Neural-network predictions for possibly hypothetical materials (not first-principles results):

Calculations on hexagonal Ba2AcBO5 (P63/mmc) with ML-r2SCAN meta-GGA yield an effective mass of electrons of 0.59 m_e.
With ML-RPBE, we obtain for a (10-10) slab of hexagonal Mg4Zn7O11 (P63) a RPBE adsorption energy of H of 0.21 eV.
With ML-r2SCAN meta-GGA, we obtain for orthorhombic Ba3Ca15Mg4Al2 (Immm) an incompressibility of 19.5 GPa.
With ML-r2SCAN+U, we obtain for Sr2NiPtO6 (R-3m) a predicted bandgap energy of 0.00 eV.